Machine-learning estimates, not calculations

estimated r2SCAN+rVV10 gives P-4m2 CdZnTe2(100) [zincblende (110)] on Fd-3m Si(110) a W_sep of 1.29 J m-2.